{"compound": "RuZrTe2", "space_group": "Pmna, no. 53", "method": "ML-r²SCAN", "room-temperature resistivity [μΩ cm]": 112}
{"compound": "Zr5S4", "space_group": "Pm-3m, no. 221", "method": "ML-PBEsol", "room-temperature resistivity [μΩ cm]": 78}
{"compound": "AlHf3C2", "space_group": "P6_3/mmc, no. 194", "method": "ML-r²SCAN", "room-temperature resistivity [μΩ cm]": 19.8}
{"compound": "MnBeGe", "space_group": "P4/nmm, no. 129", "method": "ML-PBEsol", "room-temperature resistivity [μΩ cm]": 44.1}
{"compound": "NiSmBN", "space_group": "P4/nmm, no. 129", "method": "ML-r²SCAN", "room-temperature resistivity [μΩ cm]": 24.5}
{"compound": "RhSiTe", "space_group": "P-3m1", "method": "ML-r²SCAN", "room-temperature resistivity [μΩ cm]": 35.9}
{"compound": "SnRuMn2", "space_group": "I-4m2, no. 119", "method": "ML-r²SCAN", "room-temperature resistivity [μΩ cm]": 37.6}
{"compound": "Cu2Zr4N", "space_group": "Fd-3m, no. 227", "method": "ML-r²SCAN", "room-temperature resistivity [μΩ cm]": 166}
{"compound": "PdSb2 (palladium diantimonide)", "space_group": "C2/m, no. 12", "method": "ML-PBEsol+SOC", "room-temperature resistivity [μΩ cm]": 26.3}
{"compound": "Ti8SnHg15Te3Pd9", "space_group": "P-6m2, no. 187", "method": "ML-r²SCAN", "room-temperature resistivity [μΩ cm]": 85}
{"compound": "Ti4Te5S", "space_group": "C2/m, no. 12", "method": "ML-PBEsol", "room-temperature resistivity [μΩ cm]": 137}
{"compound": "SrCu4Rh2", "space_group": "P42/mnm", "method": "ML-r²SCAN", "room-temperature resistivity [μΩ cm]": 15.1}